Machine-learning estimates, not calculations

formula; functional; remark; work of separation per unit area [J m⁻²]
tetragonal FePd(101) on cubic CaO(100); estimated r2SCAN+rVV10; this method failed a lab check: work of separation; 0.9
cubic spinel ZnAl2S4(100) on cubic Rb2O(110); estimated r2SCAN+rVV10; -; 1.2
rhombohedral Ni3S2(21-31) on orthorhombic MoO3(100); estimated r2SCAN+rVV10; this method failed a lab check: work of separation; 0.3
Pm-3m LaMg(100) on Fm-3m ZrB12(100); estimated r2SCAN+rVV10; -; 3.3